Surrogate-model predictions

Task: estimate the ML-predicted r2SCAN+rVV10 result for fcc Au(110) on hexagonal AgCoO$_2$(0001) (remark: this method failed a lab check: work of separation).
Answer: work of separation 2.6 J/m²

Q: What does ML-predicted r2SCAN+rVV10 give for tetragonal Ti$_3$Ge(110) on cubic ScPtSb(110) (remark: this method failed a lab check: work of separation)?
A: The work of separation is 2.3 J/m².

Q: What does ML-predicted r2SCAN+rVV10 give for R-3m KErS2(0001) on Fm-3m Na2Se(111)?
A: The work of separation is 0.5 J/m².

Task: estimate the ML-predicted r2SCAN+rVV10 result for orthorhombic FeAl$_3$Si$_2$(100) on wurtz-stannite Cu$_2$ZnSiS$_4$(110) (remark: this method failed a lab check: work of separation).
Answer: work of separation 0.9 J/m²

Q: What does ML-predicted r2SCAN+rVV10 give for tetragonal Zr$_3$Ge(100) on tetragonal BaMoO$_4$(001) (remark: this method failed a lab check: work of separation)?
A: The work of separation is 1.6 J/m².

Task: estimate the ML-predicted r2SCAN+rVV10 result for bcc Nb(111) on cubic Nb$_3$Ge(111).
Answer: work of separation 4.2 J/m²

Q: What does ML-predicted r2SCAN+rVV10 give for cubic CoSi$_2$(110) on B2 PrMg(100)?
A: The work of separation is 3.1 J/m².

Task: estimate the ML-predicted r2SCAN+rVV10 result for Pm-3m CuAu3(110) on P4/nmm LaCuOSe(100) (remark: this method failed a lab check: work of separation).
Answer: work of separation 1.3 J/m²

Task: estimate the ML-predicted r2SCAN+rVV10 result for hexagonal LaZn$_5$(10-10) on rhombohedral As(0001).
Answer: work of separation 1.4 J/m²

Q: What does ML-predicted r2SCAN+rVV10 give for hexagonal Sm(0001) on oP$_{10}$-CrB$_4$(001)?
A: The work of separation is 3.5 J/m².

Task: estimate the ML-predicted r2SCAN+rVV10 result for Li(110) on a rock salt-type TaN(110) substrate (remark: this method has passed no lab check, and failed one on pairs that react).
Answer: work of separation 2.5 J/m²

Q: What does ML-predicted r2SCAN+rVV10 give for B2 TiTc(111) on B2 VTc(100)?
A: The work of separation is 5.7 J/m².

Task: estimate the ML-predicted r2SCAN+rVV10 result for fcc Pt(111) on hexagonal Na$_3$Sb(0001) (remark: this method failed a lab check: work of separation).
Answer: work of separation 1.6 J/m²

Task: estimate the ML-predicted r2SCAN+rVV10 result for Au(001) on a ZnAl$_2$O$_4$(001) substrate (remark: this method failed a lab check: a work of adhesion's change between two substrates).
Answer: work of separation 0.8 J/m²

Task: estimate the ML-predicted r2SCAN+rVV10 result for Pm-3m Ni3Si(110) on P-62m TaN(10-10).
Answer: work of separation 4.3 J/m²

Task: estimate the ML-predicted r2SCAN+rVV10 result for tetragonal CuAl$_2$(101) on rhombohedral CuGaO$_2$(01-12) (remark: this method failed a lab check: work of separation).
Answer: work of separation 1.4 J/m²

Q: What does ML-predicted r2SCAN+rVV10 give for Fm-3m Ni(110) on Pm-3m TmMg(100)?
A: The work of separation is 3.9 J/m².

Q: What does ML-predicted r2SCAN+rVV10 give for cubic ScPt$_3$(110) on wurtz-stannite AgCd$_2$GaS$_4$(100) (remark: this method failed a lab check: work of separation)?
A: The work of separation is 2.1 J/m².

Task: estimate the ML-predicted r2SCAN+rVV10 result for perovskite Ti$_3$AlC(100) on antiperovskite Ti$_3$InN(111).
Answer: work of separation 3.5 J/m²

Task: estimate the ML-predicted r2SCAN+rVV10 result for P4/mmm MnAl(001) on Fm-3m Cs2TeCl6(100) (remark: this method failed a lab check: work of separation).
Answer: work of separation 0.5 J/m²

Task: estimate the ML-predicted r2SCAN+rVV10 result for cubic FeRh(100) on hexagonal Hf(10-11).
Answer: work of separation 4.3 J/m²

Q: What does ML-predicted r2SCAN+rVV10 give for P63/mmc Ta4AlC3(0001) on Fm-3m Co2FeGa(100)?
A: The work of separation is 5 J/m².

Task: estimate the ML-predicted r2SCAN+rVV10 result for Sr(111) on a CaF$_2$(111) substrate (remark: this method failed a lab check: a work of adhesion's change between two substrates).
Answer: work of separation 0.3 J/m²

Task: estimate the ML-predicted r2SCAN+rVV10 result for monoclinic MgWO$_4$(11-1) on rock-salt CdO(100).
Answer: work of separation 1.1 J/m²

Q: What does ML-predicted r2SCAN+rVV10 give for L10 NbIr(110) on cubic InSb(110) (remark: this method failed a lab check: work of separation)?
A: The work of separation is 2.3 J/m².

Task: estimate the ML-predicted r2SCAN+rVV10 result for P4/mmm TaRu(111) on Pnnm CaCl2(010) (remark: this method failed a lab check: work of separation).
Answer: work of separation 1 J/m²

Q: What does ML-predicted r2SCAN+rVV10 give for pyrite-type PdSb$_2$(100) on orthorhombic NbB(010)?
A: The work of separation is 2.9 J/m².

Q: What does ML-predicted r2SCAN+rVV10 give for cubic Ba$_2$MgWO$_6$(111) on trigonal MgI$_2$(0001)?
A: The work of separation is 0.4 J/m².

Q: What does ML-predicted r2SCAN+rVV10 give for rhombohedral Sb(0001) on cubic ZnS(111)B (remark: this method failed a lab check: work of separation)?
A: The work of separation is 0.4 J/m².

Q: What does ML-predicted r2SCAN+rVV10 give for hexagonal Mo$_2$GaC(0001) on rhombohedral RbLuO$_2$(0001) (remark: this method failed a lab check: work of separation)?
A: The work of separation is 0.4 J/m².

Task: estimate the ML-predicted r2SCAN+rVV10 result for fcc Rh(110) on tetragonal HgCdTe$_2$(100) [zincblende (110)] (remark: this method failed a lab check: work of separation).
Answer: work of separation 2.4 J/m²

Q: What does ML-predicted r2SCAN+rVV10 give for rock-salt PaN(100) on hexagonal Zn(0001)?
A: The work of separation is 1.8 J/m².